Al1 O6 Ru1 Sb1 (#102) | ML-r2SCAN meta-GGA | hole effective mass along the c axis: 6 m_e